Machine-learning estimates, not calculations

According to surrogate r2SCAN+rVV10, a film of silver(111) on tantalum dioxide (101) has a separation work of 1.4 J/m^2.
According to surrogate r2SCAN+rVV10, a film of sodium(110) on titanium disilicide (001) (Cmcm) has a separation work of 1.1 J/m^2.